Estimated by a model fitted to DFT

Ca at a site normally held by Al next to one Ga atom in place of a host O atom in corundum (Al2O3) was studied in ML-predicted HSE06 (remark: shallow levels aren't counted), where its E(0/-1) − E_VBM equals 4.29 eV.